The following values are all machine-learning estimates of the named functional's results, rather than calculations or measurements. Some random noise has been added.

For the neutral-pair binding energy of a complex of C at a site normally held by Ge and the C_O substitutional defect at nearest-neighbour separation in quartz-type GeO2, ML-HSE06 yields about 2.0 eV.
What does ML-r2SCAN give for the segregation energy (minimum dopant energy over interface sites minus its energy within the semiconductor) of one Ni atom in an interstitial position at the interface that Si(111) forms with Sb (remark: an idealized interface)? -0.8 eV.
For the Sb(0001)/CoSi2(111) (fluorite structure) boundary decorated with 1.0e15 Si atoms per square centimetre (remark: this method has passed no lab check, and failed one on pairs that react), ML-r2SCAN+rVV10 gives the relaxed work of separation (impurity left on the energetically preferred surface) as 0.82 J/m².
The ML-HSE06 number for the association energy (energy released on pairing, with all species neutral) of the nearest-neighbour configuration of one Nb atom in an interstitial position and the O-on-N substitution in wurtzite GaN is 0.7 eV.
The ML-HSE06 pair binding energy (energy of the isolated neutral defects minus that of the neutral pair) for an extra Cu atom between lattice sites trapped at a vacancy on the Al sublattice in rhombohedral LaAlO3 is 7.9 eV.
The value we adopt for the ML-HSE06 pair binding energy of a defect pair in silicon with In substituting for Si next to a single Hf atom replacing Si (remark: all defects neutral) is about 1.20 eV.
Checked the ML-r2SCAN bulk-to-interface segregation energy for Na (bcc) on Si(001) with a single Ti interstitial at the interface (remark: an idealized interface) and got -1.4 eV.
Question: For the Pt(111)/baddeleyite-type HfO2(-111) interface with an amount of Al equivalent to 1/3 ML (remark: this method failed a lab check: a work of adhesion's change between two substrates), what is the relaxed film-substrate work of separation in ML-r2SCAN+rVV10? Answer: 1.94 J/m².
Estimated full dissociation energy (cost of separating the cluster into a vacancy and individual dopants, all neutral) for the vacancy-centred Bi3SbV cluster in silicon (ML-HSE06): about 6.7 eV.
For the dopant-decorated vacancy Al2Ge2V in Si (remark: all defects neutral), the ML-HSE06 cumulative binding energy is 3.8 eV.
